Predictions of a model fitted to DFT for materials that may not exist:

When amorphous S-Si-Sb (19 at.% Si and 11 at.% Sb, balance S) is calculated with ML-r2SCAN+D3 (remark: a learned potential made the glass), the estimated gap without tail states is 2.35 eV.

When SrHfO₃/AgNbO₃, (001) orientation, at the in-plane lattice constant of AgTaO₃ is calculated with an ML model of a dielectric-dependent hybrid + SOC (remark: this method failed a lab check), the electron barrier from the first layer into the second is -2.92 eV.

When YSiF₇ (No. 4) is calculated with ML-HSE06, the electronic permittivity is 2.06.

We ran ML-r2SCAN with HSE06 band edges on the YIr/SiGe(001) interface (remark: this method failed a lab check) and found that its electron barrier is 0.39 eV.

We ran an ML model of the study of a defect (r2SCAN, against HSE06's band edges) on a sulfur-for-chlorine substitution in La₂NHCl₂ (No. 72) (remark: further charges may be stable) and found that its defect's formation energy in mid-gap, under the growth that favours it is 1.09 eV.

When the V₃Rh/c-BN(110) interface is calculated with ML-r²SCAN, the interface energy is 3.64 J/m².

We ran ML-r2SCAN with HSE06 band edges on a praseodymium-for-terbium substitution in Tb₃ONS₂ (No. 12) (in the growth that favours it most) (remark: further charges may be stable) and found that its formation energy with Fermi level in mid gap is 0.35 eV.

We ran ML-r2SCAN with HSE06 band edges on the CrB/diamond(110) interface (remark: this method failed a lab check) and found that its electron barrier is 4.32 eV.

We ran ML-GW (G0W0@r2SCAN) on Y2MnGe4O12 (Cmme) and found that its estimated band gap is 3.65 eV.

When HoScB₄ (No. 191) is calculated with ML-PBEsol, the phonon-limited resistivity at 300 K is 10.3 μΩ cm.

When a-Sc₁₄.₉Al₁₃.₄Y₇.₅Si₃.₅O₆₀.₇ is calculated with ML-r²SCAN (remark: a learned potential made the glass), the formation energy is -3.43 eV/atom.

When ZrBe4C3 (R-3m) is calculated with ML-PBEsol, the phonon-limited resistivity at 300 K is 23.1 μΩ cm.